Learned estimates of DFT results for real and hypothetical materials.

ML-r²SCAN shifted to the HSE06 gap gives Ba$_{2}$La$_{2}$Cu$_{2}$Ti$_{2}$O$_{11}$ [P4/mmm] a refractive index for 589 nm light polarised normal to the c axis of 2.5. ML-r2SCAN gives MgGeS$_{3}$ [Pbca] a volume per atom of 23 Å³/atom.